| crystal | symmetry | functional | electron effective mass [electron masses] |
|---|---|---|---|
| GaAlS3 | Cmc21 | ML-r2SCAN+rVV10 | 0.57 |
| Fr35Cs4H7Cl3F29 | Cc | ML-r2SCAN+rVV10 | 0.59 |
| TlHBr2 | C2/m | ML-r2SCAN+rVV10 | 0.47 |
| Cs2LaBr4Cl2 | C2/m | ML-r2SCAN+rVV10 | 12.8 |
| Na4Si3B3O12Br | P-43n | ML-r2SCAN+rVV10 | 0.51 |
| Cs2Ba4Zn9O14 | P1 | ML-r2SCAN+rVV10 | 0.38 |
| NaTl2In3I6 | C2/m | ML-r2SCAN+rVV10 | 0.34 |
| Cd5OSe4 | I-4m2 | ML-DFT (r2SCAN) | 0.104 |
| TlGdSeS | R3m | ML-r2SCAN+rVV10 | 1.60 |
| Rb3ScAs2 | Ibam | ML-r2SCAN+rVV10 | 0.32 |
| BiAsTeS2 | R3m | ML-r2SCAN+rVV10 | 0.192 |
| RbCuTiS3 | Cmcm | ML-r2SCAN, without spin-orbit coupling, over all directions | 1.04 |
| Ti2Al2Cu4Pb2Se11 | I-42m | ML-DFT (r2SCAN) | 2.66 |
| Rb2CaI2Br2 | I4/mmm | ML-r2SCAN+rVV10 | 0.38 |
| NaGe3N4 | Aea2 | ML-r2SCAN+rVV10 | 0.46 |
| C6H12MnN8O4 | R-3 | ML-r2SCAN+rVV10 | 8.1 |
| K2Rh2SnO6 | C2/m | ML-DFT (r2SCAN) | 2.27 |
| RbCr2CoO8 | C2/m | ML-DFT (r2SCAN) | 2.55 |
| Ac3ScP2N6 | P-3m1 | ML-DFT (r2SCAN) | 0.68 |
| BiCrO4Cl | C2/m | ML-DFT (r2SCAN) | 2.8 |
| C2H8FN4O4As | Cc | ML-r2SCAN+rVV10 | 2.13 |
| Ra4TmNpBiSbO12 | Fm-3m | ML-DFT (r2SCAN) | 16.6 |
| Rh2ZrS5 | P-1 | ML-r2SCAN+rVV10 | 0.87 |
| Li2SnCl6 | R-3 | ML-r2SCAN+rVV10 | 1.59 |